{"compound": "melt-quenched amorphous Zr0.4Y0.39Ta0.21O1.91", "method": "ML-r2SCAN meta-GGA", "remark": "a learned potential made the glass", "static relative permittivity εr": 21.5}
{"compound": "melt-quenched amorphous Sb66Se24Te10", "method": "ML-r2SCAN meta-GGA", "remark": "a learned potential made the glass", "static relative permittivity εr": 41.8}
{"compound": "melt-quenched amorphous Bi0.59P0.29Ba0.12O1.73", "method": "ML-r2SCAN meta-GGA", "remark": "a learned potential made the glass", "static relative permittivity εr": 18.7}
{"compound": "amorphous Si56Sr37Al7 oxynitride with 61% N", "method": "ML-r2SCAN meta-GGA", "remark": "a learned potential made the glass", "static relative permittivity εr": 10.9}
{"compound": "melt-quenched amorphous La14N33Si35Zr18 (mass density 2.865 g cm⁻³)", "method": "ML-r2SCAN meta-GGA", "remark": "a learned potential made the glass", "static relative permittivity εr": 18.4}
{"compound": "amorphous Hf55Ge45", "method": "ML-r2SCAN meta-GGA", "remark": "a learned potential made the glass", "static relative permittivity εr": 18.1}
{"compound": "melt-quenched amorphous Bi0.62K0.26B0.09Ge0.03O1.255", "method": "ML-r2SCAN meta-GGA", "remark": "a learned potential made the glass", "static relative permittivity εr": 17.1}
{"compound": "melt-quenched amorphous Zn0.58Ga0.17Ca0.16Sn0.09O1.175", "method": "ML-r2SCAN meta-GGA", "remark": "a learned potential made the glass", "static relative permittivity εr": 12.9}
{"compound": "melt-quenched amorphous W0.38Ta0.25La0.22Hf0.15O2.395", "method": "ML-r2SCAN meta-GGA", "remark": "a learned potential made the glass", "static relative permittivity εr": 14.7}
{"compound": "melt-quenched amorphous As21Ge39S19Se21", "method": "ML-r2SCAN meta-GGA", "remark": "a learned potential made the glass", "static relative permittivity εr": 15.9}
{"compound": "amorphous Zr71Ta18Zn11 oxide", "method": "ML-r2SCAN meta-GGA", "remark": "a learned potential made the glass", "static relative permittivity εr": 22.8}
{"compound": "melt-quenched amorphous Si0.38C0.33N0.2H0.09 (mass density 2.982 g cm⁻³)", "method": "ML-r2SCAN meta-GGA", "remark": "a learned potential made the glass", "static relative permittivity εr": 10.4}
{"compound": "melt-quenched amorphous Y0.46Ga0.37Ti0.17O1.585", "method": "ML-r2SCAN meta-GGA", "remark": "a learned potential made the glass", "static relative permittivity εr": 17.3}
{"compound": "melt-quenched amorphous Hf0.52Ga0.26Y0.22O1.76", "method": "ML-r2SCAN meta-GGA", "remark": "a learned potential made the glass", "static relative permittivity εr": 17.3}
{"compound": "amorphous In41Ga29Zr15Zn15 oxide", "method": "ML-r2SCAN meta-GGA", "remark": "a learned potential made the glass", "static relative permittivity εr": 15.7}
{"compound": "melt-quenched amorphous Sb11Se53Zr36", "method": "ML-r2SCAN meta-GGA", "remark": "a learned potential made the glass", "static relative permittivity εr": 23.0}
{"compound": "melt-quenched amorphous Ca0.47Al0.32Si0.21O1.37", "method": "ML-r2SCAN meta-GGA", "remark": "a learned potential made the glass", "static relative permittivity εr": 9.6}
{"compound": "melt-quenched amorphous Ge19Se40Te17Zr24", "method": "ML-r2SCAN meta-GGA", "remark": "a learned potential made the glass", "static relative permittivity εr": 20.6}
{"compound": "melt-quenched amorphous Fe43Sb15Te30Ti12", "method": "ML-r2SCAN meta-GGA", "remark": "a learned potential made the glass", "static relative permittivity εr": 21.9}
{"compound": "melt-quenched amorphous In0.56B0.44O1.5", "method": "ML-r2SCAN meta-GGA", "remark": "a learned potential made the glass", "static relative permittivity εr": 11.1}
{"compound": "melt-quenched amorphous Ge37Sb12Se51", "method": "ML-r2SCAN meta-GGA", "remark": "a learned potential made the glass", "static relative permittivity εr": 20.9}
{"compound": "melt-quenched amorphous Zr0.8Ta0.2O2.1", "method": "ML-r2SCAN meta-GGA", "remark": "a learned potential made the glass", "static relative permittivity εr": 23.3}
{"compound": "melt-quenched amorphous W0.48P0.3In0.22O2.52", "method": "ML-r2SCAN meta-GGA", "remark": "a learned potential made the glass", "static relative permittivity εr": 8.4}
{"compound": "amorphous In39W21Ga21Sn19 oxide", "method": "ML-r2SCAN meta-GGA", "remark": "a learned potential made the glass", "static relative permittivity εr": 14.3}
{"compound": "melt-quenched amorphous Nb0.42Sn0.41Ga0.09Ge0.08O2.165", "method": "ML-r2SCAN meta-GGA", "remark": "a learned potential made the glass", "static relative permittivity εr": 15.9}
{"compound": "melt-quenched amorphous Zr0.42Hf0.4La0.18O1.91", "method": "ML-r2SCAN meta-GGA", "remark": "a learned potential made the glass", "static relative permittivity εr": 22.3}
{"compound": "melt-quenched amorphous Ge36P15Se49", "method": "ML-r2SCAN meta-GGA", "remark": "a learned potential made the glass", "static relative permittivity εr": 14.5}
{"compound": "melt-quenched amorphous Si0.78B0.22OxNy (N/(N+O) = 0.71)", "method": "ML-r2SCAN meta-GGA", "remark": "a learned potential made the glass", "static relative permittivity εr": 6.74}
{"compound": "melt-quenched amorphous Y0.86In0.14O1.5", "method": "ML-r2SCAN meta-GGA", "remark": "a learned potential made the glass", "static relative permittivity εr": 18.0}
{"compound": "melt-quenched amorphous Sn0.72Zr0.28OxNy (N/(N+O) = 0.05)", "method": "ML-r2SCAN meta-GGA", "remark": "a learned potential made the glass", "static relative permittivity εr": 17.0}
{"compound": "amorphous Ga61Ti39 oxynitride with 65% N", "method": "ML-r2SCAN meta-GGA", "remark": "a learned potential made the glass", "static relative permittivity εr": 20.5}
{"compound": "melt-quenched amorphous Hf0.51Ba0.17Y0.17Al0.15OxNy (N/(N+O) = 0.5)", "method": "ML-r2SCAN meta-GGA", "remark": "a learned potential made the glass", "static relative permittivity εr": 18.3}